Approximate values from a learned model for possibly hypothetical materials (not simulated directly):

P42/mnm RuO2(101) on F-43m ZnSe(100) / ML-r2SCAN+rVV10 (remark: this method failed a lab check) / separation work 0.9 J m⁻²
B-terminated NbB2 (0001) (aluminium diboride type)–Os (0001) interface / ML-r2SCAN+rVV10 (remark: this method failed a lab check) / ideal work of separation (W_sep) 4.7 J m⁻²
monolayer SnS on ZrTe2 / ML-r2SCAN+rVV10 / unrelaxed work of separation W_sep 0.3 J m⁻²
calcium magnesium pyrophosphate (CaMgP2O7) (P-1), (100) facet, from the bulk band edges / ML-HSE / VBM depth below vacuum 9.1 eV